| compound | method | interfacial energy [J/m^2] |
|---|---|---|
| diamond (001)/Mg interface | ML-r2SCAN | 3.50 |
| CdZnTe$_2$ (110)/TiCu interface | ML-r2SCAN | 0.35 |